Q: What does ML-r²SCAN+rVV10 with HSE06 band edges give for monolayer SnSe2 on Cu(111) (remark: this method failed a lab check)?
A: The electron barrier is 0.0 eV.